Estimates from a network trained on simulations for materials that may not exist.

[ML-r2SCAN] V2NS [P63/mmc]: resistivity ρ at 300 K = 50 μΩ·cm
[ML-r2SCAN] ErPtHg [P6̄2m]: resistivity ρ at 300 K = 44.2 μΩ·cm
[ML-PBEsol] MnRh₆Zn [P4/mmm]: resistivity ρ at 300 K = 28.2 μΩ·cm
[ML-r2SCAN] Dy₃ScInSn₃ [Cmmm]: resistivity ρ at 300 K = 41.1 μΩ·cm
[ML-r2SCAN] TiSi [Pnma]: resistivity ρ at 300 K = 20.4 μΩ·cm
[ML-PBEsol] La₅Zr₃Ni₁₆As₁₂ [P3̄m1]: resistivity ρ at 300 K = 115 μΩ·cm
[ML-r2SCAN] Ba₃MgTl [Pmc2₁]: resistivity ρ at 300 K = 179 μΩ·cm
[ML-r2SCAN] SmNi₂Si₂ [I4/mmm]: resistivity ρ at 300 K = 16.9 μΩ·cm
[ML-r2SCAN] YSc₅As₆ [R3]: resistivity ρ at 300 K = 21.0 μΩ·cm
[ML-PBEsol] Ho₁₀Tl₄O₃ [I4/mmm]: resistivity ρ at 300 K = 63 μΩ·cm
[ML-PBEsol with spin–orbit coupling] Sr₂ZrPt₄Ga₃ [P4̄m2]: resistivity ρ at 300 K = 76 μΩ·cm
[ML-r2SCAN] Zr₃CuGa₃ [C2/m]: resistivity ρ at 300 K = 64 μΩ·cm